Estimates, from a fitted model

# ML-estimated bandgap [electronvolts]; ML-estimated thermal conductivity [W/(cm K)]; ML-estimated dielectric constant ε_∞; ML-estimated Debye temperature [kelvin]; ML-estimated volume per atom [Å^3]
Cs$_3$Bi$_{0.42}$Ru$_{1.58}$I$_9$ 1.03, 0.00364, 5.4, 97.9, 42
Cs$_3$LiS$_2$O$_8$ 7.37, 0.0097, 2.4, 244, 17.9
KYHgS$_3$ 3.06, 0.0115, 5.2, 209, 25
CsSiSe$_3$ 2.34, 0.0074, 4.3, 130, 33
Rb$_3$AlN$_2$ 1.60, 0.0161, 4.0, 207, 23
Cd0.41Zn0.59S 2.97, 0.050, 5.1, 277, 22
K5AsHf4Se12 1.54, 0.0071, 5.8, 178, 29
NaCdSb$_3$C$_3$S$_3$ 1.97, 0.0132, 6.1, 165, 24
Ca3CoN3 0.82, 0.0375, 6.8, 432, 16.2
Cs4Hg2Sb2Se7 2.08, 0.00366, 5.3, 114, 36
SeTe4Br6 1.62, 0.0051, 7.3, 131, 33
Pr$_2$Ge$_2$S$_7$ 2.55, 0.0105, 6.0, 269, 24
Co$_2$SiSe$_4$ (Pnma, orthorhombic) 1.04, 0.0195, 10, 267, 19.5
Al$_2$GeS 1.80, 0.097, 9, 388, 22
Rb$_6$Nd$_2$AgCl$_{13}$ 4.72, 0.00436, 2.7, 170, 32
BaTl$_2$Cu$_2$SnSe$_5$ 1.22, 0.00365, 8, 176, 27